Learned estimates of DFT results for possibly hypothetical materials

| compound | symmetry | method | Young's modulus E [GPa] |
|---|---|---|---|
| Sc-Hf-Al compound Sc₄HfAl₅ | #71 | ML-DFT (LDA) | 127 |
| Ba₂CuHg₂Pb₄F₁₉ | #71 | ML-r2SCAN+rVV10 | 56 |
| thulium oxide (Tm₁₉O₂₄) | #12 | ML-DFT-r2SCAN | 190 |
| HfTi₂AlCuAg | #189 | ML-DFT-r2SCAN | 149 |
| bismuth nickel telluride (Bi₅Ni₂Te) | #140 | ML-DFT-r2SCAN | 39.3 |
| Zr5N6 | Cmcm | ML-DFT-r2SCAN | 331 |
| magnesium vanadium sulfide (Mg₂VS₃) | #164 | ML-r2SCAN+rVV10 | 150 |
| BaTmMg₃Zn₂CuSi₂ | #12 | ML-DFT-r2SCAN | 102 |
| potassium aluminum gallium telluride (KAl₇Ga₂Te₁₀) | #161 | ML-r2SCAN+rVV10 | 34.5 |
| TlScO3 | R3 | ML-DFT-r2SCAN | 162 |
| magnesium nitrate (Mg(NO₃)₂) | #205 | ML-r2SCAN+U+rVV10 | 39.9 |
| Ba2Na6AlIn4Sb11 | P63/mmc | ML-r2SCAN+rVV10 | 46.6 |